Approximate values from a learned model for known or invented materials

We ran ML-PBEsol on Ca₆Sn₃Ge₃MoN₁₄ in Pmn2₁ and found that its formation energy is -0.57 eV per atom. We ran ML-r²SCAN+rVV10 on F-43m AlAs(110) on Pca21 HfO2(100) (remark: this method failed a lab check) and found that its work of separation is 1.15 J/m². When BiYbTbTe₆ in P-1 is calculated with ML-r²SCAN+rVV10, the shear modulus is 17.4 GPa. We ran ML-r²SCAN+U on a (111) slab of HgWO₄ (mercury(II) tungstate) in C2/c and found that its surface energy is 0.47 J/m². When a neutral O vacancy in Mo₁₂Zn₇Ni₈O₄₈ in P1 (O-rich growth conditions) is calculated with ML-r2SCAN, the formation energy is 3.86 eV. When Pt₂AuSb₂ in I4/mmm is calculated with ML-HSE06, the predicted band gap is 0.00 eV. We ran ML-r2SCAN on Cr₅Rb₃Cs₂O₁₅F₅ in P2₁/c and found that its static dielectric constant is 5.89. When Th3N4 in R-3m is calculated with ML-HSE06, the predicted band gap is 2.46 eV. When a Fm-3m LaS(100)/Cc Cu₂SiS₃(010) junction is calculated with ML-r²SCAN+rVV10 (remark: this method failed a lab check), the work of separation is 1.35 J/m². When InZnRh₂(112) in P4/mmm is calculated with ML-r2SCAN, the work function is 4.56 eV. When P6/mmm SrPd₅(10-10) on top of F-43m GaSb(110), lattice match 2 is calculated with ML-r²SCAN+rVV10 with HSE06 band edges (remark: this method failed a lab check), the electron barrier is 0.53 eV. When MoI₄ (molybdenum tetraiodide) in P2₁/c is calculated with ML-r²SCAN+rVV10, the hole mass is 2.17 m_e. We ran ML-r²SCANh on TlRbO₂ in P6₃/mmc (remark: without LO-TO splitting) and found that its highest zone-center phonon is 447 cm⁻¹. We ran ML-HSE06 with spin–orbit coupling on the Cd₀.₈₁₂₅Zn₀.₁₈₇₅Se/GaP interface, coherently strained to (001)-oriented GaAs (remark: this method failed a lab check) and found that its electron barrier from the first layer into the second is 0.58 eV. We ran ML-r²SCAN with HSE06's shift on glassy La-Hf-Ti-Si-O (cation ratio La:Hf:Ti:Si = 47:35:9:9) (remark: a learned potential made the glass; this method failed a lab check) and found that its predicted Tauc gap is 4.75 eV. We ran ML-PBEsol on CoTa₃B₅(10-14) in R32 and found that its surface energy is 2.95 J/m². When LiAlSe2 in Pna21 is calculated with ML-r²SCAN+rVV10, the mean lattice thermal conductivity with one isotope of each element at 300 K by the Boltzmann equation in r2SCAN is 9.6 W/(m K). We ran ML-r²SCAN with HSE06's shift on glassy silicon-arsenic-selenium (17 at.% Si, 56 at.% As and 27 at.% Se) (remark: a learned potential made the glass; this method failed a lab check) and found that its predicted Tauc gap is 1.34 eV. We ran ML-r2SCAN on Ni₂Sb₃ in R-3c and found that its plasma frequency is 4.06 eV. We ran ML-r²SCAN+rVV10 with HSE06 band edges on Fm-3m TaN(100) on top of P-3m1 La₂O₃(0001) (remark: this method failed a lab check) and found that its electron barrier is 1.06 eV. We ran ML-r²SCAN+rVV10 with HSE06 band edges on the Fm-3m KH(110)/I-42d CuAlSe₂(110) heterointerface and found that its valence offset (film less substrate) is -1.42 eV. We ran ML-HSE06 with spin–orbit coupling on the Ga₀.₇₅Al₀.₂₅N/In₀.₀₆₂₅Al₀.₁₈₇₅Ga₀.₇₅N interface, coherently strained to (10−10)-oriented Al₀.₃₇₅Ga₀.₆₂₅N (remark: this method failed a lab check) and found that its hole barrier from the first layer into the second is -0.17 eV. We ran ML-r2SCAN on Au6In in P4/mmm and found that its bulk modulus is 133 GPa. We ran ML-r²SCAN+rVV10 on the (0001) surface of BiIn3Te6 in R3m and found that its surface energy is 0.15 J/m².